Properties predicted by machine learning for real and hypothetical materials (not simulated directly).

When Ba5Bi2O10 (Cc) is calculated with ML-r²SCAN, the G-modulus is 28.4 GPa.
When In₂AsP (001) contacted by Ti₃AlC₂ is calculated with ML-r2SCAN with HSE06 band edges (remark: this method failed a lab check), the electron Schottky barrier is -0.16 eV.
When the Y₀.₅La₀.₅GaO₃–NaSbO₃ heterointerface on a (001) NdScO₃ substrate is calculated with an ML model of a dielectric-dependent hybrid + spin-orbit coupling (remark: this method failed a lab check), the conduction band offset of NaSbO₃ with respect to La₀.₅Y₀.₅GaO₃ is -3.23 eV.
When NaTe2F8 (C2/m) is calculated with ML-r2SCAN+rVV10, the ħω_p is 1.78 eV.
We ran ML-r2SCAN+rVV10 on Nb₂O₅-HfO₂-Bi₂O₃-TiO₂ glass (32.8 mol% HfO₂, 10.9 mol% TiO₂ and 7 mol% Bi₂O₃, balance Nb₂O₅) (remark: a learned potential made the glass) and found that its Young's modulus (Y) is 81 GPa.
When P63/mmc Zr2InN(0001) on P63mc ZnO(10-10) is calculated with ML-r2SCAN+rVV10 with HSE06 band edges (remark: this method failed a lab check), the electron Schottky barrier is -0.16 eV.
We ran ML-r2SCAN+rVV10 with HSE06 band edges on monolayer WSe2 on VN(100) (remark: this method failed a lab check) and found that its electron Schottky barrier is 0.43 eV.
When Hf₇Sn₈SiO₃₂ (Fmmm) is calculated with ML-r²SCAN, the G-modulus is 101 GPa.